These calculated values have been blurred a little, so none is exact

- baddeleyite-type HfO2, S replacing O paired with Cu at an interstitial site: approximate DFT-HSE06 (remark: a level of S_O–Cu_i may be missing) binding energy (positive if they attract) (S_O(+2) + Cu_i(+2) → S_O–Cu_i(+4)) -0.23 eV